crystal	space group	case	method	remark	result
Ba<sub>0.5</sub>Sr<sub>0.5</sub>TiO<sub>3</sub>/Sr<sub>0.5</sub>Pb<sub>0.5</sub>SnO<sub>3</sub> heterojunction (substrate: Ca<sub>0.5</sub>Pb<sub>0.5</sub>SnO<sub>3</sub>(001))	-	-	an ML model of a dielectric-dependent hybrid + SOC	this method failed a lab check	valence-band offset (Ba<sub>0.5</sub>Sr<sub>0.5</sub>TiO<sub>3</sub> minus Sr<sub>0.5</sub>Pb<sub>0.5</sub>SnO<sub>3</sub>) -0.17 eV
CuZr<sub>4</sub>Sb<sub>7</sub>	P4bm, #100	(100) surface plane	ML-RPBE	-	S adsorption energy (RPBE) -1.67 eV
Ti<sub>5</sub>Si<sub>3</sub>/ZnO(000-1) Schottky contact	-	-	ML-r²SCAN with HSE06 band edges	this method failed a lab check	n-type Schottky barrier height 0.14 eV
La6GeSb2RhS7	I4/m	-	ML-r²SCAN+rVV10	-	plasma frequency 2.11 eV
Ta<sub>2</sub>SrBa<sub>2</sub>O<sub>8</sub>	C2/c, #15	-	ML-r2SCAN meta-GGA	-	hole effective mass m<sub>h</sub>* 8.5 m0
TiFe3Rh	C2/m	-	ML-r2SCAN meta-GGA	without LO-TO splitting	highest-frequency Γ mode without LO–TO splitting 314 1/cm
amorphous Ge<sub>0.38</sub>In<sub>0.33</sub>S<sub>0.16</sub>Se<sub>0.13</sub>	-	-	ML-r²SCAN with HSE06's shift	a learned potential made the glass; this method failed a lab check	predicted E<sub>Tauc</sub> 0.36 eV
RuAc<sub>3</sub>O<sub>6</sub>	P2<sub>1</sub>/c, #14	-	ML-r2SCAN meta-GGA	-	bulk modulus 131 GPa
Pd	Fm-3m	dilute Zr solute	ML-r2SCAN meta-GGA	-	E<sub>sol</sub> relative to the pure solute element -3.67 eV
Sr<sub>3</sub>GeBi<sub>3</sub>Sb<sub>7</sub>Te<sub>3</sub>S<sub>7</sub>	P-1, #2	-	ML-r²SCAN and r²SCAN+rVV10	-	ε<sub>s</sub> 59.0
Al<sub>2</sub>Zr	I4<sub>1</sub>/amd, #141	-	ML-r2SCAN meta-GGA	-	resistivity ρ at 300 K 17.1 μΩ-cm
Cu<sub>2</sub>Y<sub>3</sub>	P4/mbm, #127	(211) surface plane	ML-r2SCAN meta-GGA	-	DFT-r2SCAN adsorption energy of atomic fluorine -3.40 eV
amorphous Ta66Al18Zr16 oxide	-	-	ML-r²SCAN+rVV10	a learned potential made the glass	E-modulus 101 GPa
Mn<sub>4</sub>Sr<sub>3</sub>BaO<sub>12</sub>	R-3m, #166	neutral oxygen vacancy, O-rich	ML-r²SCAN+U	-	formation energy 2.30 eV
SHPO<sub>3</sub>·2H<sub>2</sub>O	P2<sub>1</sub>2<sub>1</sub>2<sub>1</sub>, #19	-	ML-HSE06 hybrid DFT	-	high-frequency dielectric constant ε<sub>∞</sub> 2.31
amorphous InZnGaO<sub>x</sub> (In:Zn:Ga = 60:30:10)	-	-	ML-r²SCAN+rVV10	a learned potential made the glass	formation energy E<sub>f</sub> -1.73 eV/atom